Machine-learning estimates, not calculations

formula  symmetry  system  functional  result
zinc-blende AlAs  -  nearest-neighbour configuration of a vacant Al site and an interstitial Ni atom  ML-predicted HSE06  association energy for v_Al(-1) + Ni_i(0) → v_Al–Ni_i(-1) 1.72 eV
zinc-blende CdTe  F-43m  complex of sulfur substituting for tellurium and interstitial copper  ML-HSE06  energy released by the reaction S_Te(0) + Cu_i(+1) → S_Te–Cu_i(+1) 0.13 eV
zinc-blende InP  -  S on P's site next to Sc on In's site  ML-HSE06  binding energy at E_F = the conduction band's bottom 0.1 eV
alpha-Al2O3  R-3c  Ga substituting for O and a single Ca atom replacing Al on neighbouring sites  ML-predicted HSE06  binding energy (Fermi level at mid-gap) 0.8 eV
beta-Si3N4  P63/m  vacancy of Si next to interstitial Cr  estimated HSE06  E_B (neutral) 7.86 eV
monoclinic ZrO2  -  one P atom in place of a host Zr atom directly beside the Ca_Zr substitutional defect  estimated HSE06  binding energy (positive if they attract) (Ca_Zr(-2) + P_Zr(+1) → Ca_Zr–P_Zr(-1)) 0.96 eV
rutile SnO2  -  substitutional scandium on the tin sublattice paired with substitutional scandium on the tin sublattice  ML-HSE06  binding energy associated with Sc_Sn(0) + Sc_Sn(0) → Sc_Sn–Sc_Sn(0) 0.95 eV
zinc-blende ZnS  -  substitutional Ag on the Zn sublattice next to Sc at a Zn site  estimated HSE06  complex binding energy, Ag_Zn(0) + Sc_Zn(+1) → Ag_Zn–Sc_Zn(+1) 0.18 eV